Surrogate-model predictions for real and hypothetical materials (not simulated directly).

I-42d CuInS2(110) on P-3m1 Pr2O2S(0001) was studied in ML-r2SCAN+rVV10 with HSE06 band edges (remark: 4f levels left out), where its valence-band offset (CuInS₂ minus Pr₂O₂S) equals 1.09 eV.
Within ML-r²SCAN, a film of crystalline Ta₃V on Al₂O₃ (remark: a learned potential made the glass; this method failed a lab check) is found to have an effective work function (EWF) of 3.97 eV.
Within ML-r2SCAN+rVV10, amorphous Ge₃₇Sb₂₀Te₂₄Se₁₉ (at.%) (remark: a learned potential made the glass) is found to have a modulus of elasticity of 29.5 GPa.
Na₂AsS₃ in C2/m (temperature: 300) was studied in ML-r²SCAN, where its directionally averaged lattice thermal conductivity κl at 300 K for a monoisotopic composition (Peierls–Boltzmann equation, r2SCAN) equals 1.13 W/(m K).
Ni₂CsS₃ in P3̄m1 was studied in ML-r2SCAN+rVV10, where its mh* equals 4.5 m_0.
Within ML-r2SCAN+rVV10, C₁₁H₁₄BrSeO₂ in P1̄ is found to have a CBM effective mass of 5.3 m_0.
amorphous H57N19Sc18B6 at 1.943 g/cm³ was studied in ML-r2SCAN+rVV10 (remark: a learned potential made the glass), where its formation energy E_f equals -0.88 eV atom⁻¹.
Within ML-r2SCAN+rVV10, Co₂SbTe₃ in Immm is found to have a shear modulus of 55 GPa.
Within ML-r2SCAN+rVV10, a HfN (100) contact to monolayer MoSi₂N₄ is found to have a work per unit area to rigidly separate the interface of 0.83 J/m².
Within ML-HSE06, a (1 0 0)-oriented melilite-type MgCa₂Ge₂O₇ surface (from the bulk band edges) is found to have a valence band maximum below the vacuum level of 8.59 eV.
Within ML-HSE06, VAuO₃ in Pbcm is found to have a predicted electronic band gap of 2.04 eV.
Within ML-r2SCAN on a learned potential's paths, S diffusion via vacancies in Fe₄SiSe₂S in P2/m (path: the easiest) is found to have an activation energy for migration of 1.88 eV.
Within ML-r2SCAN on a learned potential's paths, O diffusion via vacancies in MoLa₃O₆ in C2 (ion charge: -2, path: the easiest) is found to have an activation energy for migration of 0.94 eV.
amorphous Si47Ca32Ti21 oxide was studied in ML-r2SCAN+rVV10 (remark: a learned potential made the glass), where its mass per unit volume equals 2.91 g/cm³.
Within ML-r²SCAN, Mo₃Ge on AlP (110) is found to have an interfacial energy of 1.49 J/m².
Pm-3n Mo3Ga(110) on P-421m AgYTe2(100) was studied in ML-r2SCAN+rVV10 with HSE06 band edges (remark: this method failed a lab check), where its Ec − EF at the interface equals 0.81 eV.